Approximate values from a learned model for possibly hypothetical materials:

Within an ML model of the study of adsorption in HSE06 (starting from r²SCAN's structures), orthorhombic AsSi₂(131) surface (Cmc2₁, no. 36) is found to have an adsorption energy of H by HSE06 of -0.56 eV.

Within ML-RPBE, the (001) surface of Tc3Sn2As (Pnma) is found to have an adsorption energy of H by RPBE of -0.57 eV.

Within ML-RPBE, trigonal Ni₅SbSi₁₃Sn₂(112̄0) surface (P3̄m1, no. 164) is found to have an adsorption energy of O by RPBE of -0.97 eV.

Within an ML model of the study of adsorption in HSE06+D4 (starting from r²SCAN's structures), orthorhombic CuGd₃Ni₃(021) surface (Cmcm, no. 63) is found to have an adsorption energy of CH3 by HSE06+D4 of -0.02 eV.

Within ML-r2SCAN meta-GGA, hexagonal BeScSi(101̄2) surface (P6₃/mmc, no. 194) is found to have an adsorption energy of NH3 by r2SCAN of -1.39 eV.

CTlZr₂ MAX phase(0001) surface was studied in ML-RPBE, where its adsorption energy of H by RPBE equals -1.32 eV.

Within ML-RPBE, the (20-1) surface of CsBiN (C2/m) is found to have an adsorption energy of CO by RPBE of -0.18 eV.

tetragonal GaRhSr(112) surface (P4/nmm, no. 129) was studied in ML-RPBE, where its adsorption energy of O by RPBE equals -0.85 eV.